| Formula | Space group | Method | Stiffness coefficient c33 [GPa] |
|---|---|---|---|
| Ta3Cu2Zr3 | P-62m, no. 189 | ML-r2SCAN | 191 |
| C4H5AgN4Se2 | P-1 | ML-r²SCAN+rVV10 | 23 |
| Ga5ZnAl9Y3 | P4/mmm, no. 123 | ML-r2SCAN | 129 |
| GaCo2 | Pnma, no. 62 | ML-r2SCAN | 307 |
| Na3TeCl7 | Cm | ML-r²SCAN+rVV10 | 29 |
| Sc3Gd5O | I4/mcm, no. 140 | ML-r2SCAN | 82 |
| CoBi4Ag | Pmmm | ML-r2SCAN | 82 |
| Mg4SbTe2S | P2/m, no. 10 | ML-r²SCAN+rVV10 | 90 |
| Lu4Pb2C | I4/mmm | ML-r2SCAN | 147 |
| GaZn3Ba4 | R-3m, no. 166 | ML-r2SCAN | 46 |
| V2ZrLi2Te2O11 | P1, no. 1 | ML-r2SCAN | 108 |
| Nb3WS8 | R-3m, no. 166 | ML-r²SCAN+rVV10 | 41 |
| GaNiMg2Ba | P3, no. 143 | ML-r2SCAN | 71 |
| In2Ho | P63/mmc, no. 194 | ML-r2SCAN | 98 |
| Zn2Cu3Li2 | P-1, no. 2 | ML-r2SCAN | 137 |
| Ca3AlZn8 | R3m | ML-r2SCAN | 105 |
| Ru2Pt2ScSr | P-3m1, no. 164 | ML-r2SCAN | 150 |
| Ag3MgBa3 | C2/m, no. 12 | ML-r2SCAN | 36 |
| Pt5Pd2Rh | Fmmm, no. 69 | ML-r2SCAN | 328 |
| Pd5Mn | Cmmm, no. 65 | ML-r2SCAN | 219 |
| Pd5CoTa | P4/mmm, no. 123 | ML-r2SCAN | 261 |
| C4H3KN2O2Se | P2/c | ML-r²SCAN+rVV10 | 36 |
| BIn4 | P4/nbm, no. 125 | ML-r2SCAN | 87 |
| InPt5Si | I4/mmm, no. 139 | ML-r2SCAN | 308 |